Machine-learning estimates for materials that may not exist (not first-principles results).

According to ML-r2SCAN+U, RaPd(SeO3)2 [Pnma] has an effective mass of electrons of 3.3 m_0. At the ML-r2SCAN level, amorphous Al50Bi50 oxynitride with 22% N (remark: a learned potential made the glass) shows a DC dielectric constant of 17.9. At the ML-HSE06 level, Ca3Ru6N4 [Cm] shows an estimated band gap E_g of 0.00 eV. At the ML-r2SCAN+rVV10 level, the (100) surface plane of Ba4PtSe3 [Pm-3m] (from the bulk band edges) shows an ionization energy of 4.38 eV. At the ML-r2SCAN level, MgPt4 [I4/m] shows an E_form of -0.46 eV/atom. According to ML-r2SCAN+rVV10, Pm(0001) [P63/mmc] on CuGaSe2(110) [I-42d] (remark: this method failed a lab check) has an interface separation energy of 2.30 J/m^2. At the ML-r2SCAN level, Sr2Sc2O5 [Ima2] shows a hole effective mass of 1.24 m_0. At the ML-r2SCAN with HSE06 band edges level, a Mg monovacancy in Mg5ZnS6 [I-4] (under the most favorable growth conditions for the defect) (remark: further charges may be stable) shows a midgap formation energy of 1.84 eV.